Machine-learning estimates, not calculations

Compound, Symmetry, Case, Theory, Remark, Result
monoclinic ZrO2, P21/c, Mn_i defect and a single Mo atom replacing Zr side by side, ML-predicted HSE06, shallow levels aren't counted, +1/0 level relative to the VBM 3.61 eV
monoclinic HfO2, -, Na interstitial with a single In atom replacing Hf as its nearest neighbour, ML-estimated HSE06, -, fixed-charge binding energy for In_Hf(-1) + Na_i(-1) → In_Hf–Na_i(-2) 0.39 eV
bixbyite Sc2O3, -, S_O-Si_O complex, ML-HSE06, shallow levels aren't counted, (0/-2) level measured from the valence band maximum 4.05 eV
SiC, P63mc, "+2 state of Ni atom at an interstitial site, 4H", ML-estimated r2SCAN, -, long-range migration barrier 2.18 eV
Al2O3, -, "N on interstitial sites in charge state +1, θ-phase", ML-r2SCAN, -, energy barrier for diffusion (excluding formation) 1.52 eV
hexagonal BN, -, Na substituting for B and a single H interstitial on neighbouring sites, surrogate HSE06, -, charge-conserving binding energy for Na_B(0) + H_i(+1) → Na_B–H_i(+1) 2.49 eV
"crystalline InGaZnO4, with Ga and Zn ordered in rows", -, W substituting for In beside a Ti_Ga substitution, estimated HSE06, -, binding energy with pair and constituents neutral -0.21 eV
diamond-cubic Ge, Fd-3m, nearest-neighbour pair of an interstitial Li atom and a single Au atom replacing Ge, ML-estimated HSE06, -, neutral-state association energy 1.09 eV